These calculated values have been blurred a little, so none is exact.

Approximate r²SCAN three-dimensional migration energy for Li interstitial migration in rock salt MgO (singly positive): about 1.48 eV.
Q: What is the approximate HSE metastable (+/0) level relative to the valence band maximum for a vacancy of S next to a vacancy of Zn in zinc-blende ZnS (F-43m)? A: about 0.2 eV.
For the pair binding energy (neutral pair from neutral constituents, positive means attraction) for the Sn<sub>Ga</sub>–Hf<sub>In</sub> center in InGaZnO<sub>4</sub> (P2/m, #10, alloy in an ordered configuration) (remark: Hf_In–Sn_Ga(+2) can rearrange into a lower defect), the approximate HSE value is 0.2 eV.
For the grain boundary segregation energy for the lowest-energy site of Cr in the Ti matrix (T = 450 K), approximate r²SCAN yields -0.37 eV.
For the H<sub>i</sub>–H<sub>i</sub> center in rhombohedral LaAlO<sub>3</sub>, the approximate HSE pair binding energy (neutral pair from neutral constituents, positive means attraction) is 4.27 eV.
